Rough figures, taken from calculations and perturbed at random.

Q: What is the approximate r2SCAN+rVV10 with HSE06 band edges valence band step from InOBr to SnSe2 for monolayer InOBr stacked on monolayer SnSe2 (remark: this method failed a lab check: barrier for holes)? A: about 1.06 eV.
Within approximate r2SCAN+rVV10 with HSE06 band edges, the conduction band step from ZrNCl to HfS2 for monolayer HfS2 stacked on monolayer ZrNCl comes to about 0.19 eV.
Q: What is the approximate HSE06 + SOC valence band step from Al0.8125Ga0.1875As to GaAs for the GaAs/AlGaAs (Al content 81.25%) heterojunction, strained to Al0.8125Ga0.1875As (001)? A: about 0.55 eV.
Using approximate HSE06 + SOC, we find that the conduction band step from Al0.125Ga0.875As0.375Sb0.625 to AlAs0.5Sb0.5 for the Al0.125Ga0.875As0.375Sb0.625/AlAsSb (Sb content 50%) heterojunction, strained to InP (001) is about 0.03 eV.
The approximate hybrid DFT (HSE06) data give the pair binding energy (positive = bound) for neutral defects for silicon at the hafnium position next to yttrium at the hafnium position in hafnium dioxide (#29) as about 1.05 eV.
Estimated unrelaxed interfacial cleavage energy for Ti(10-11)/monolayer α-In2Se3 (octahedral In down) (remark: the sheet didn't stay whole) (approximate r2SCAN+rVV10): 6.21 J m⁻².
The approximate r2SCAN (VASP, relaxed, k points: 4, spin orbit: False) data give the bulk-to-site segregation energy for a-Ti0.50Si0.50/Si interface model 3 with In_Si in plane 4 (site 4, 4 Si in the first shell) as -0.99 eV.
Property: pair binding energy (positive = bound) for neutral defects; system: F on O's site next to a vacancy of Al in α-Al2O3 (R-3c) (remark: v_Al can rearrange into a lower defect); approximate hybrid DFT (HSE06) value: about 8.5 eV.
Evaluating the electron barrier height shift for In for Si in plane 1 (site 4, with 4 Ti and 4 Si as neighbours) at a contact of amorphous Ti0.50Si0.50 on Si, sample 3 with approximate r2SCAN (VASP, relaxed) gives about 0.2 eV.
Here the change in band lineup (Al0.5Ga0.5As minus GaAs) for Bi substituting for As at the Al0.5Ga0.5As/GaAs(001) heterointerface (1.56×10¹⁴ cm⁻²) is given by approximate hybrid DFT (HSE06) as 0.00 eV.
For a system consisting of the In0.375Ga0.625As0.375Sb0.625/GaAsSb (Sb content 87.5%) heterojunction, strained to GaSb (001), the approximate HSE06 + SOC conduction band step from In0.375Ga0.625As0.375Sb0.625 to GaAs0.125Sb0.875 is about 0.16 eV.
Based on approximate r2SCAN+rVV10 with HSE06 band edges, the valence band step from RbGeI3 to KI for Fm-3m KI(100) on Pm-3m RbGeI3(110) is estimated at about -1.82 eV.
For monolayer CF stacked on monolayer PbI2 (remark: this method failed a lab check: barrier for holes), approximate r2SCAN+rVV10 with HSE06 band edges gives the valence band step from CF to PbI2 as about 2.09 eV.
The approximate DFT (r2SCAN) prediction for the upper limit of the migration energy for three-dimensional diffusion of argon diffusing interstitially in hexagonal lanthanum(III) oxide (#164, neutral charge state) is about 1.9 eV.
Estimated valence band step from Hg0.5Cd0.5Se0.1875Te0.8125 to Cd0.5625Mg0.4375Te for the CdMgTe (Cd content 56.25%)/Hg0.5Cd0.5Se0.1875Te0.8125 heterojunction, strained to CdTe (001) (approximate HSE06 + SOC): about -0.4 eV.
The value we adopt for the approximate hybrid DFT (HSE06) pair binding energy (positive = bound) for Al_Si⁰ + C_i²⁺ + h⁺ -> (Al_Si-C_i)³⁺ of aluminum at the silicon position next to the carbon self-interstitial in 4H-silicon carbide (#186) is 1.5 eV.
For F on O's site next to Si on Hf's site in HfO2 (Pca21) (remark: some electrons of F_O–Si_Hf(-2) may be the host's own; some electrons of F_O–Si_Hf(-3) may be the host's own), the ε(2-/3-) − E_v at the approximate hybrid DFT (HSE06) level of theory is about 5.98 eV.
